{"compound": "amorphous SiO2-ZrO2-CaO-ZnO (20 mol% ZrO2, 5 mol% CaO and 3 mol% ZnO, balance SiO2)", "method": "ML-r2SCAN with HSE06's shift", "remark": "a learned potential made the glass; this method failed a lab check", "predicted band gap energy by the Tauc method [eV]": 6.0}
{"compound": "amorphous Zr69Se31", "method": "ML-r2SCAN with HSE06's shift", "remark": "a learned potential made the glass; this method failed a lab check", "predicted band gap energy by the Tauc method [eV]": 2.8}